Estimates from a network trained on simulations for possibly hypothetical materials.

We ran ML-r²SCAN+rVV10 with HSE06 band edges on Pnma Mg2SiO4(010) on I41/amd ZrSiO4(110) and found that its valence band offset (film relative to the substrate) is 0.45 eV.
We ran ML-r²SCAN+rVV10 with HSE06 band edges on the ScAl$_3$C$_3$(0001)/Rh$_2$S$_3$(001) interface, coincidence cell 2 and found that its valence band offset (film relative to the substrate) is 0.62 eV.